ML estimates (not simulated directly).

ML-r²SCAN+rVV10 with HSE06 band edges predicts that monolayer PtSe₂ supported on Zn (0001) (remark: this method failed a lab check) has an n-SBH of 0.61 eV.